Estimates, from a fitted model

ML-estimated band gap [electron volts]:
P4/mmm K2Pd0.85Cu0.15Br4 1.59
S3 Sn1 Sr1 1.68
Mn1 O6 Rb2 Se2 4.11
Br9 I4 Pr3 Sn1 2.50
Al1 Te2 Tl1 (I4/mcm) 1.25
Na₀.₂₅Li₁.₇₅O 6.38
Nb₀.₉₄Ta₀.₀₆O₂ 0.54
K3SmTa2Se8 1.71
P4/nmm BiOBr₀.₉₂I₀.₀₈ 2.35
KTa₀.₉₃Nb₀.₀₇O₃ 3.45
Cd1 Se3 Si1 2.35
Cl22 Mn12 S3 Zn2 4.19
C4 Cs1 V1 (P4/nbm) 1.93
O6 Rb1 S2 Sc1 5.47
As₂Se₀.₆S₂.₄ 2.19
Rh₀.₉₆Ru₀.₀₄I₃ 1.10
Si0.0612P0.0068Ge0.916Sn0.016 0.70
Er3 Eu2 Ga9 S22 Sn1 2.38
Ca1 P7 Si4 Y1 1.53
Pnma Cs₀.₈₅Na₀.₁₅SnI₃ 1.45
Ag1 Al1 F6 K1 2.72
LiSm₂Ta₀.₁₅Ir₀.₈₅O₆ 0.65
Sn₀.₉₉Ge₀.₀₁S 1.13
P2₁/c YCoAl₁.₅Ga₃.₅O₁₀ 3.50